Crystal; Symmetry; Case; Method; Remark; Result
AuIn17Sb6S36; Pm; -; ML-HSEsol; -; predicted bandgap energy 1.3 eV
hexagonal InN(112̄0)/hexagonal AgCoO₂(101̄0) stack; -; -; ML-r²SCAN+rVV10; this method failed a lab check; work of separation 1.3 J/m²
Mg in the Ir matrix (T = 400 K); -; -; ML-DFT (r2SCAN); -; free energy change per solute atom on segregation from the bulk to grain boundaries -0.5 eV
BiS₂SbSe₂; R3m, No. 160; -; ML-DFT (r2SCAN); -; CBM effective mass 0.3 m₀
Si-Mg-Ti-O-N glass (cation ratio Si:Mg:Ti = 80:12:8, N/(N+O) = 0.39); -; -; an ML model of a learned potential; -; mass density 2.7 g/cc
Si₀.₃₉Mg₀.₃₃La₀.₂₈Ox glass; -; -; an ML model of a learned potential; -; mass density 4.0 g/cc
BaP₂Zr; P4/nmm, No. 129; S-on-P substitution; ML-r²SCAN with HSE06 band edges; further charges may be stable; trap level E_t − E_v (+1/0) 0.9 eV
As₃C₃Cr₄Ti₂; C2/c, No. 15; -; ML-DFT (r2SCAN); -; plasma frequency 1.6 eV